Estimated by a model fitted to DFT

Within surrogate HSE06, Ag on Hf's site next to In on Hf's site in monoclinic HfO2 (P21/c) is found to have a pair binding energy for neutral defects (positive if bound) of 0.82 eV.

Within ML-HSE06, a copper–phosphorus defect pair (Cu_Al–P_O) in alpha-aluminium oxide is found to have a pair binding energy for (Cu_Al–P_O)[2+] formed from Cu_Al[-] + P_O[3+] (positive if bound) of 3.64 eV.

Ti on Si's site next to Ti on Si's site in 4H-SiC (P63mc) was studied in surrogate HSE06, where its pair binding energy for (Ti_Si–Ti_Si)[0] formed from Ti_Si[0] + Ti_Si[0] (positive if bound) equals 0.11 eV.